Machine-learning estimates for possibly hypothetical materials (not calculations).

When a neutral In vacancy in SrNi5In3 (Cmcm) (In-rich) is calculated with ML-DFT (r2SCAN), the formation energy is 1.9 eV.

We ran ML-r2SCAN+U on NiFeMn2Na4O8 (P2/m, #10) (calculated at 300 K) and found that its isotopically pure lattice thermal conductivity is 8 W/(m K).

We ran ML-HSE06 with spin–orbit coupling on the interface of AlSb with InxAl1−xSb (x = 0.375) (substrate: GaSb(110)) (remark: this method failed a lab check) and found that its hole barrier from the first layer into the second is -0.3 eV.

When NiGeO3 (P2221, #17) is calculated with ML-G0W0 with spin-orbit coupling, the estimated band gap is 3.6 eV.

We ran ML-r2SCAN+U on HfNiCuO4 (P4122, #91) (calculated at 300 K) and found that its isotopically pure lattice thermal conductivity is 4 W/(m K).

When NiSr2TeO6 (C2/m, #12) is calculated with ML-r2SCAN+U (remark: without LO-TO splitting), the highest zone-center phonon is 753 cm-1.

We ran ML-DFT (r2SCAN) on a dilute Al solute in Cu (Fm-3m) and found that its heat of solution from its element is -0.8 eV.

When BiY6Ca2Se7 (Fm-3m, #225) is calculated with ML-r2SCAN, quasi-harmonic to first order, the mean linear thermal expansion at 300 K by r2SCAN is 13 10⁻⁶/K.

We ran ML-r2SCAN with HSE06 band edges on RhBi/Ge(110) (remark: this method failed a lab check) and found that its electron barrier is 0.7 eV.

We ran ML-DFT (r2SCAN) on amorphous Al2O3 with a Ni3Hf overlayer, with 7 interfacial O atoms per nm² (remark: a learned potential made the glass) and found that its unrelaxed work of separation is 2.9 J/m².

We ran ML-r2SCAN+rVV10 on C10H13BrO4P (P-1, #2) and found that its electron effective mass is 6 m_e.

When melt-quenched amorphous AsSb (atomic ratio As:Sb = 42:58) is calculated with ML-r2SCAN with HSE06's shift (remark: a learned potential made the glass; this method failed a lab check), the estimated Tauc gap is 0.3 eV.

When La5SbN4(10-18) surface (P63/mmc, #194) is calculated with ML-DFT (r2SCAN), the work function is 2.4 eV.

When BaZn3O4 (R-3m) is calculated with ML-DFT (r2SCAN), the shear modulus is 41 GPa.

When Cu3TeO3Cl(11-20) surface (R3m, #160) (from the bulk band edges) is calculated with ML-DFT (r2SCAN), the ionization potential is 5.1 eV.

We ran ML-DFT (r2SCAN) on AlF3 (R-3c) (remark: without LO-TO splitting) and found that its highest zone-center phonon is 680 cm-1.